Surrogate-model predictions

TiO2(110) (P4_2/mnm) covered by fcc Ni(100) | ML-estimated r²SCAN+rVV10 (remark: this method failed a lab check: work of separation) | work of separation (WoS): 1.52 J/m^2
Pm-3n V3Sb(100) on I23 Bi12GeO20(100) | ML-estimated r²SCAN+rVV10 (remark: this method failed a lab check: work of separation) | work of separation (WoS): 2.65 J/m^2
fcc Pt(110) covered by tetragonal Ti4O5(100) | ML-estimated r²SCAN+rVV10 | work of separation (WoS): 4.34 J/m^2
Cmcm VB(111) on P6/mmm AlB2(0001) | ML-estimated r²SCAN+rVV10 | work of separation (WoS): 4.25 J/m^2
Pm-3m SrTl(110) on I4/mmm Pa(110) | ML-estimated r²SCAN+rVV10 | work of separation (WoS): 1.81 J/m^2
antiperovskite Ti3InN(110) covered by rock-salt ErAs(100) | ML-estimated r²SCAN+rVV10 | work of separation (WoS): 2.59 J/m^2
Pnma Cr3C2(100) on Fm-3m Pt(100) | ML-estimated r²SCAN+rVV10 | work of separation (WoS): 5.48 J/m^2
tetragonal LuPO4(100) covered by half-Heusler NbFeSb(110) | ML-estimated r²SCAN+rVV10 | work of separation (WoS): 1.21 J/m^2
hexagonal HfB2(11-20) covered by orthorhombic BaPd(111) | ML-estimated r²SCAN+rVV10 | work of separation (WoS): 2.41 J/m^2
orthorhombic Ag3Sn(001) covered by L10 MnPt(110) | ML-estimated r²SCAN+rVV10 | work of separation (WoS): 2.42 J/m^2
hexagonal SrAg5(0001) covered by cubic Ca(111) | ML-estimated r²SCAN+rVV10 | work of separation (WoS): 1.78 J/m^2
orthorhombic SrSnO3(010) covered by cubic SrO(100) | ML-estimated r²SCAN+rVV10 | work of separation (WoS): 1.15 J/m^2
cubic SnF3(100) covered by cubic CdSe(100) | ML-estimated r²SCAN+rVV10 | work of separation (WoS): 0.53 J/m^2
Cmc21 Sr2Nb2O7(010) on P-3m1 SrMg2Sb2(0001) | ML-estimated r²SCAN+rVV10 | work of separation (WoS): 0.96 J/m^2
orthorhombic BaNb2O6(021) covered by hexagonal WN(10-10) | ML-estimated r²SCAN+rVV10 (remark: this method failed a lab check: work of separation) | work of separation (WoS): 0.38 J/m^2
cubic Ge(111) covered by cubic GaP(111)B | ML-estimated r²SCAN+rVV10 | work of separation (WoS): 1.82 J/m^2
I4/mmm VNi3(101) on P6/mmm YCu5(10-10) | ML-estimated r²SCAN+rVV10 | work of separation (WoS): 4.09 J/m^2
TaN(11-20) (P-6m2) covered by orthorhombic Co2Si(001) | ML-estimated r²SCAN+rVV10 | work of separation (WoS): 3.67 J/m^2
trigonal Co2AlSi2(11-20) covered by cubic NiAl(110) | ML-estimated r²SCAN+rVV10 | work of separation (WoS): 3.07 J/m^2
ZrSi2-type HfGe2(010) covered by orthorhombic Cr3C2(100) | ML-estimated r²SCAN+rVV10 | work of separation (WoS): 3.94 J/m^2
Pnma HfSi(210) on Pm-3n Nb3Pt(100) | ML-estimated r²SCAN+rVV10 | work of separation (WoS): 4.22 J/m^2
tetragonal AlInAs2(100) [zincblende (110)] covered by antifluorite K2S(110) | ML-estimated r²SCAN+rVV10 | work of separation (WoS): 0.75 J/m^2
R-3m Bi2Te2Se(0001) on R-3m SnSb2Te4(0001) | ML-estimated r²SCAN+rVV10 | work of separation (WoS): 0.3 J/m^2
zircon-type TbAsO4(100) covered by delafossite PtCoO2(01-12) | ML-estimated r²SCAN+rVV10 (remark: this method failed a lab check: work of separation) | work of separation (WoS): 1.23 J/m^2
P63/mmc Tm(10-10) on P21/c MoO2(10-1) | ML-estimated r²SCAN+rVV10 | work of separation (WoS): 4.04 J/m^2
P6/mmm LaCu2(10-11) on Cmcm Ca3VN3(001) | ML-estimated r²SCAN+rVV10 (remark: this method failed a lab check: work of separation) | work of separation (WoS): 1.59 J/m^2
hexagonal SrCuAs(0001) covered by rhombohedral Sb(0001) | ML-estimated r²SCAN+rVV10 (remark: this method failed a lab check: work of separation) | work of separation (WoS): 0.78 J/m^2
cubic Ir3Ge7(100) covered by rhombohedral Ni3Se2(10-11) | ML-estimated r²SCAN+rVV10 | work of separation (WoS): 1.57 J/m^2
antifluorite Ir2P(111) covered by trigonal NiTe2(0001) | ML-estimated r²SCAN+rVV10 | work of separation (WoS): 2.19 J/m^2
P42/mnm GeO2(101) on C2/c CaAl4O7(100) | ML-estimated r²SCAN+rVV10 | work of separation (WoS): 0.96 J/m^2
D03 Fe3Al(110) covered by cubic V3Si(110) | ML-estimated r²SCAN+rVV10 | work of separation (WoS): 4.35 J/m^2
tetragonal K2UO4(001) covered by zircon-type TaBO4(110) | ML-estimated r²SCAN+rVV10 | work of separation (WoS): 0.4 J/m^2